{"compound": "FeSc(TaO4)2", "space_group": "I-4m2", "method": "ML-r²SCAN+U", "in-plane (ab) hole effective mass [m_0]": 1.92}
{"compound": "Li2La2Mn3O10", "space_group": "I4/mmm", "method": "ML-r2SCAN meta-GGA", "in-plane (ab) hole effective mass [m_0]": 2.73}
{"compound": "CsBCl4", "space_group": "P-421c", "method": "ML-r²SCAN+rVV10", "in-plane (ab) hole effective mass [m_0]": 6.8}
{"compound": "KScTe4", "space_group": "P4/nbm", "method": "ML-r²SCAN+rVV10", "in-plane (ab) hole effective mass [m_0]": 0.221}